Formula & Functional & Remark & Valence-band offset (first layer minus the second layer) [eV] \\
\hline
GaSb/In0.4375Al0.5625As0.75Sb0.25 on InAs(001) & ML-HSE06 + SOC & this method failed a lab check & 0.59 \\
In0.6875Ga0.3125As/AlAs heterojunction, (001) orientation, at the in-plane lattice constant of CdS0.75Se0.25 & ML-HSE06 + SOC & this method failed a lab check & 0.41 \\
GaSb/Al0.4375Ga0.5625Sb on AlSb(001) & ML-HSE06 + SOC & this method failed a lab check & 0.23 \\
Ge/In0.75Al0.25As0.0625P0.9375 heterojunction, (001) orientation, at the in-plane lattice constant of Si0.78125Ge0.21875 & ML-HSE06 + SOC & this method failed a lab check & 1.00 \\
Zn0.5625Cd0.4375S0.75Te0.25/In0.4375Ga0.5625As0.5P0.5 heterojunction, (001) orientation, at the in-plane lattice constant of AlAs & ML-HSE06 + SOC & this method failed a lab check & -0.46 \\
Hg0.5Cd0.5S0.625Se0.375/In0.0625Ga0.9375As0.375Sb0.625 heterojunction, (110) orientation, at the in-plane lattice constant of GaAs0.375Sb0.625 & ML-HSE06 + SOC & this method failed a lab check & -1.12 \\
Al0.3125Ga0.6875As/In0.1875Ga0.8125As0.75Sb0.25 heterojunction, (001) orientation, at the in-plane lattice constant of GaAs & ML-HSE06 + SOC & this method failed a lab check & -0.64 \\
GaAs0.4375Sb0.5625/In0.6875Al0.3125P heterojunction, (001) orientation, at the in-plane lattice constant of GaAs & ML-HSE06 + SOC & this method failed a lab check & 1.27 \\
AlAs/In0.1875Al0.4375Ga0.375Sb heterojunction, (001) orientation, at the in-plane lattice constant of InP & ML-HSE06 + SOC & this method failed a lab check & -1.17 \\
AlAs0.4375P0.5625/Zn0.625Cd0.375S heterojunction, (001) orientation, at the in-plane lattice constant of Ge & ML-HSE06 + SOC & this method failed a lab check & 0.84 \\
Al0.1875Ga0.8125N/In0.1875Ga0.8125N heterojunction, (0001) orientation, at the in-plane lattice constant of GaN & ML-HSE06 + SOC & this method failed a lab check & -0.37 \\
In0.25Al0.4375Ga0.3125Sb/InAs heterojunction, (001) orientation, at the in-plane lattice constant of InAs0.625P0.375 & ML-HSE06 + SOC & this method failed a lab check & 0.60 \\
In0.8125Al0.125Ga0.0625As/GaAs0.25Sb0.75 heterojunction, (001) orientation, at the in-plane lattice constant of InP & ML-HSE06 + SOC & this method failed a lab check & -0.61 \\
Si0.375Ge0.625/La0.96875Sn0.03125 heterojunction, (001) orientation, at the in-plane lattice constant of Si0.75Ge0.25 & ML-HSE06 + SOC & this method failed a lab check & 0.10 \\
In0.0625Ga0.9375As/AlP on GaAs(110) & ML-HSE06 + SOC & this method failed a lab check & 0.98 \\
In0.6875Ga0.3125As/Al0.3125Ga0.6875Sb heterojunction, (001) orientation, at the in-plane lattice constant of AlP0.125Sb0.875 & ML-HSE06 + SOC & this method failed a lab check & -0.40 \\
In0.3125Al0.4375Ga0.25N/GaN heterojunction, (0001) orientation, at the in-plane lattice constant of Al0.25Ga0.75N & ML-HSE06 + SOC & this method failed a lab check & 0.12 \\
CdSe0.0625Te0.9375/Hg0.1875Cd0.8125Se0.25Te0.75 heterojunction, (001) orientation, at the in-plane lattice constant of CdTe & ML-HSE06 + SOC & this method failed a lab check & -0.05 \\
Hg0.625Cd0.375S/InAs0.1875P0.8125 heterojunction, (001) orientation, at the in-plane lattice constant of GaAs & ML-HSE06 + SOC & this method failed a lab check & -0.52 \\
In0.625Ga0.375As/In0.0625Al0.9375As0.0625Sb0.9375 heterojunction, (110) orientation, at the in-plane lattice constant of CdSe0.5Te0.5 & ML-HSE06 + SOC & this method failed a lab check & -0.04 \\
In0.5Al0.125Ga0.375Sb/In0.625Al0.375P heterojunction, (001) orientation, at the in-plane lattice constant of GaSb & ML-HSE06 + SOC & this method failed a lab check & 0.99 \\
In0.25Al0.75As0.4375P0.5625/Al0.875Ga0.125As0.8125Sb0.1875 heterojunction, (001) orientation, at the in-plane lattice constant of Si0.75Ge0.25 & ML-HSE06 + SOC & this method failed a lab check & -0.55 \\
In0.25Ga0.75Sb/Al0.25Ga0.75Sb heterojunction, (001) orientation, at the in-plane lattice constant of InAs & ML-HSE06 + SOC & this method failed a lab check & 0.20 \\
In0.1875Ga0.8125As0.75Sb0.25/GaAs0.8125P0.1875 on In0.25Ga0.75As(001) & ML-HSE06 + SOC & this method failed a lab check & 0.30 \\